Estimates, from a fitted model

Columns: ML-estimated static relative permittivity; ML-estimated band gap [eV]; ML-estimated Young's modulus E [GPa]; ML-estimated volume per atom [Å³ per atom]
Ag<sub>4</sub>IrRuO<sub>6</sub> | 13.7 0.68 80 13.00
Sr<sub>3</sub>Lu<sub>2</sub>H<sub>2</sub>O<sub>5</sub> | 16.9 4.06 140 14.57
In3NdO10Sr4 | 18.3 3.91 130 15.29
GaO | 7.8 3.39 100 14.67
Ba<sub>2</sub>DyNbCe<sub>0.0135</sub>Gd<sub>0.0045</sub>O<sub>6.04</sub> [I4/m] | 40.0 3.87 190 15.09
CaLaAlO<sub>4</sub> | 20.0 5.71 210 12.39
Zn3SeO6 | 10.0 3.91 90 12.21
As<sub>5</sub>PS<sub>10</sub> | 10.4 2.44 26 24.2
K<sub>5</sub>Ca<sub>3</sub>V<sub>3</sub>HgO<sub>14</sub> | 10.1 3.26 66 15.97
LiMgVS<sub>4</sub> [R-3] | 9.8 1.60 44 20.9
Ba5HgNd2O14Ta2 | 36.1 3.80 140 16.08
Cs<sub>6</sub>EuTi<sub>2</sub>TlF<sub>17</sub> | 9.0 3.16 31 20.1
CaEu<sub>2</sub>Nb<sub>2</sub>Cu<sub>3</sub>O<sub>12</sub> | 38.2 1.93 200 11.60
ScCoO<sub>3</sub> | 16.4 1.72 280 9.44
Sr<sub>4</sub>PrB<sub>3</sub>O<sub>10</sub> | 11.1 5.67 100 14.02
YTiV0.92P0.08O6 | 17.2 2.93 140 12.17
Ca4I6O | 8.1 5.17 26 33.8
Ca<sub>3</sub>LaSb<sub>3</sub>O<sub>12</sub> | 14.9 4.45 190 13.05
Si<sub>3</sub>Bi<sub>2</sub>O<sub>9</sub> | 9.0 4.75 100 13.80
Zn<sub>2</sub>GeAs<sub>4</sub>Sn | 14.3 0.86 90 23.8
Sr<sub>3</sub>MgO<sub>4</sub> [Fm-3m] | 13.3 5.43 160 15.19
Ba3Nb2FeO9 | 38.5 1.77 180 13.70
KS<sub>3</sub>Ta | 39.1 1.12 46 23.9
Rb<sub>4</sub>Eu<sub>3</sub>Fe<sub>3</sub>F<sub>16</sub> | 7.2 3.17 56 17.09